Estimated by a model fitted to DFT

HfO$_{2}$ (Pca2$_{1}$, no. 29), $\mathrm{Sn_{Hf}}$–$\mathrm{N_{O}}$ pair by estimated hybrid DFT (HSE06) -> association energy (energy released on pairing) for ($\mathrm{N_{O}}$-$\mathrm{Sn_{Hf}}$)$^{•••}$ from $\mathrm{N_{O}}^{•••}$ + $\mathrm{Sn_{Hf}}^{×}$ 0.57 eV